Formula, Space group, Theory, Result
La2RhCu2, R-3m, ML-r2SCAN+rVV10, reflectance (dip in reflectance) 49.2 %
trigonal Al4 La3 Si6, No. 164, ML-r²SCAN, transverse sound speed 3.13 km/s